Within ML-r2SCAN+rVV10, CsRu(CN)3 (P4bm) is found to have a density of 3.8 g/cm³.
Tl2LaBr5 (Pnma) was studied in ML-r2SCAN+rVV10, where its density equals 6.1 g/cm³.
Within ML-r2SCAN+rVV10, ScTa24As7Se8 (I4mm) is found to have a density of 12 g/cm³.
CaAu2GaCo (P4/nmm) was studied in ML-r2SCAN, where its density equals 10 g/cm³.